Output of a DFT surrogate.

Crystal & Symmetry & Functional & Spectral reflectance R(λ) at 550 nm [%] \\
\hline
GaSn$_2$Pb & I$\bar{4}$2d & ML-r²SCAN & 43 \\
La$_2$Rh$_2$In$_3$Sb & Cm & ML-r²SCAN & 50 \\
Hf$_3$Zr$_3$Nb$_{13}$Ga$_{13}$ & P4$_3$22 & ML-r²SCAN & 52 \\
LaAuSc$_2$ & I4/mmm & ML-r²SCAN & 58 \\
Pd$_8$ZnSb$_2$ & Immm & ML-r²SCAN & 60 \\
Ag$_4$Zn$_5$Al$_2$ & P2/m & ML-r²SCAN & 74 \\
ScPdZnGa & F$\bar{4}$3m & ML-r²SCAN & 52 \\
Ir$_3$Pd$_3$Sn$_2$ & Pmmm & ML-r²SCAN & 62 \\
Bi$_3$Sb & Pmm2 & ML-r²SCAN+rVV10 & 79 \\
Pd$_3$AlGe$_2$ & Ibam & ML-r²SCAN & 55 \\
Sc$_4$GeS$_2$ & Cmcm & ML-r²SCAN & 40 \\
Y2Ag4Ga3Fe & P-4m2 & ML-r²SCAN & 57 \\
Ba3CoGe & P21/m & ML-r²SCAN & 43 \\
Ta$_2$BN & R$\bar{3}$m & ML-r²SCAN & 52 \\
Ti$_2$Te & Cmcm & ML-r²SCAN & 52 \\
Cu$_3$H$_2$ & R$\bar{3}$c & ML-r²SCAN & 42 \\
AuZn$_7$Ga$_4$ & P$\bar{3}$m1 & ML-r²SCAN & 83 \\
Sc$_3$CuSn$_2$ & P4/mmm & ML-r²SCAN & 49 \\
CuPdAu & P21/m & ML-r²SCAN & 61 \\
Dy2MnIn & Fm-3m & ML-r²SCAN & 45 \\
La5RuZn2 & Pbam & ML-r²SCAN & 59 \\
Tm$_3$Ru$_2$Si$_3$ & Cmcm & ML-r²SCAN & 43 \\
La6AsP3S2 & I4mm & ML-r²SCAN+rVV10 & 28 \\
PtCuAgGa & P4mm & ML-r²SCAN & 62 \\